We used a machine-learned model to estimate what the named method would give for every value below; these are not calculations or measurements. Some random noise has been added.

Question: For Cd on B's site next to Sb on As's site in cubic BAs (F-43m), what is the binding energy (positive if they attract) (between neutral defects) in ML-estimated HSE06 hybrid DFT? Answer: 0.3 eV.
For the complex binding energy for neutral pair from neutral constituents (positive means attraction) of Pt on Si's site next to interstitial Hf in zinc-blende SiGe (F-43m, an ordered alloy), ML-estimated HSE06 hybrid DFT yields about 1.99 eV.
With exchange and correlation described by ML-estimated HSE06 hybrid DFT, the binding energy of the complex for neutral pair from neutral constituents (positive = bound) for a complex of an indium atom occupying a germanium lattice site and a niobium atom occupying a silicon lattice site (In_Ge–Nb_Si) in zincblende Si0.5Ge0.5 (an ordered alloy) is 0.68 eV.
Estimated dopant segregation energy (best interface site relative to the semiconductor interior, negative if the interface is preferred) for substitutional Ga placed at the Na-on-Si(100) interface (remark: an idealized interface) (ML-estimated r2SCAN meta-GGA): -0.63 eV.
